ML-r2SCAN and r2SCAN+rVV10 predicts that Sr2Zn5GaAs5Se (I-42d) has an ε(0) of 20.6.
ML-r2SCAN+U and HSE06 predicts that Ge2VO6 (Cmmm) has an ε(0) of 29.0.
ML-r2SCAN+rVV10 gives Be4S3Se (P-43m) an ε(0) of 7.2.
ML-HSE06 gives Hf12O23 (Cm) an ε(0) of 27.4.
ML-r2SCAN and r2SCAN+rVV10 gives C7H10N6O8S (P-1) an ε(0) of 4.51.
ML-r2SCANh predicts that Ca2GaTaO6 (I4/m) has an ε(0) of 25.7.
ML-r2SCAN and r2SCAN+rVV10 predicts that Ba4Na4Cd3Bi2P4 (P4mm) has an ε(0) of 19.7.
ML-r2SCAN+U and HSE06 gives VF4 (Pnnm) an ε(0) of 5.98.
ML-r2SCANh predicts that NaSbSe3 (R-3) has an ε(0) of 13.5.
ML-r2SCANh predicts that Sc3Al5O12 (Ia-3d) has an ε(0) of 14.9.
ML-r²SCAN predicts that NdB3O6 (Immm) has an ε(0) of 8.5.
ML-r²SCAN gives C26H30N4O9 (C2) an ε(0) of 4.03.